Neural-network predictions for known or invented materials (not calculations).

1. cubic cesium sodium erbium fluoride Cs₂NaErF₆ [#225], missing F atom (V_F): ML-r2SCAN+rVV10 with HSE06 band edges (remark: further charges may be stable; 4f levels left out) (+1/0) donor level above the valence band 7.01 eV
2. tetragonal ordered MgSn₀.₅Si₀.₅As₂ [#82], Sn-site Sb (Sb_Sn): ML-r2SCAN+rVV10 with HSE06 band edges (remark: further charges may be stable) (+1/0) donor level above the valence band 1.38 eV
3. orthorhombic ordered In₀.₅Al₀.₅N [#33], N-site C (C_N): ML-HSE06 (remark: further charges may be stable) (+1/0) donor level above the valence band 0.58 eV
4. orthorhombic Mo₂O₄(V₂O₇) [#62], interstitial H atom (Hᵢ): ML-r2SCAN with HSE06 band edges (remark: further charges may be stable) (+1/0) donor level above the valence band 2.55 eV
5. orthorhombic ordered Hg₀.₅Zn₀.₅S [#31], Hg-site Dy (Dy_Hg): ML-HSE06 (remark: further charges may be stable; 4f levels left out) (+1/0) donor level above the valence band 1.47 eV
6. tetragonal ordered ZnSe₀.₂S₀.₈ [#119], Se antisite on the Zn site (Se_Zn): ML-DD-RSH-CAM (remark: further charges may be stable) (+1/0) donor level above the valence band 1.04 eV
7. monoclinic Al₂TeS₂ [#9], Al-site Co (Co_Al): ML-r2SCAN+rVV10 with HSE06 band edges (remark: further charges may be stable) (+1/0) donor level above the valence band 0.23 eV
8. monoclinic NaVO₂F₂ [#4], vanadium-site Si (Si_V): ML-HSE06 (remark: further charges may be stable) (+1/0) donor level above the valence band 1.92 eV
9. monoclinic potassium aluminum selenide K₃AlSe₃ [#14], missing K atom (V_K): ML-r2SCAN with HSE06 band edges (remark: further charges may be stable) (+1/0) donor level above the valence band 0.44 eV
10. monoclinic ordered AgGaTe₀.₅Se₁.₅ [#5], Ga-site Si (Si_Ga): ML-r2SCAN+rVV10 with HSE06 band edges (remark: further charges may be stable) (+1/0) donor level above the valence band 1.36 eV
11. Zr3N4 [I-43d], interstitial H: ML-HSE06 (remark: further charges may be stable) (+1/0) donor level above the valence band 1.57 eV
12. trigonal calcium indium aluminum fluoride CaInAlF₆ [#149], interstitial H atom (Hᵢ): ML-HSE06 (remark: further charges may be stable) (+1/0) donor level above the valence band 2.69 eV
13. CaH2 [Pnma], interstitial Ru: ML-r2SCAN with HSE06 band edges (remark: further charges may be stable) (+1/0) donor level above the valence band 2.51 eV
14. orthorhombic lithium niobium oxide LiNb₃O₈ [#63], O-site Cl (Cl_O): ML-HSE06 (remark: further charges may be stable) (+1/0) donor level above the valence band 3.85 eV
15. Cu2HgSiSe3S [Cm], F on S's site: ML-HSE06 (remark: further charges may be stable) (+1/0) donor level above the valence band 1.09 eV
16. monoclinic ordered Hf₀.₈₇₅Zr₀.₁₂₅S₂ [#11], missing Zr atom (V_Zr): ML-r2SCAN with HSE06 band edges (remark: further charges may be stable) (+1/0) donor level above the valence band 0.35 eV
17. Rb2PdF6 [Fm-3m], interstitial H: ML-r2SCAN with HSE06 band edges (remark: further charges may be stable) (+1/0) donor level above the valence band 2.32 eV
18. tetragonal sodium zinc indium sulfide NaZn₂InS₄ [#121], Zn-site Al (Al_Zn): ML-DD-RSH-CAM (remark: further charges may be stable) (+1/0) donor level above the valence band 3.64 eV
19. monoclinic bismuth selenide BiSe₂ [#12], Se-site vanadium: ML-r2SCAN+rVV10 with HSE06 band edges (remark: further charges may be stable) (+1/0) donor level above the valence band 0.69 eV
20. orthorhombic titanium oxide TiO₂ [#60], interstitial O (Oᵢ): ML-r2SCAN with HSE06 band edges (remark: further charges may be stable) (+1/0) donor level above the valence band 1.40 eV
21. Hf2PoS6 [Immm], Cl on S's site: ML-HSE06 (remark: further charges may be stable) (+1/0) donor level above the valence band 1.62 eV
22. trigonal praseodymium titanium oxide Pr₂Ti₃O₉ [#165], missing O atom (V_O): ML-DD-RSH-CAM (remark: further charges may be stable; 4f levels left out) (+1/0) donor level above the valence band 4.37 eV
23. tetragonal BeInAlSiP₄ [#82], missing P atom (V_P): ML-HSE06 (remark: further charges may be stable) (+1/0) donor level above the valence band 1.18 eV
24. Aurivillius-phase CaBi₂Nb₂O₉, Nb-site W (W_Nb): ML-r2SCAN with HSE06 band edges (remark: further charges may be stable) (+1/0) donor level above the valence band 3.28 eV